Machine-learning estimates, not calculations

Q: What does estimated r2SCAN+rVV10 give for Fm-3m TiC(100) on P-3m1 Ta2C(0001)?
A: The work of separation is 4.45 J/m².

Task: estimate the estimated r2SCAN+rVV10 result for I4/mmm In(001) on C2/m TaAs2(20-1).
Answer: work of separation 1.53 J/m²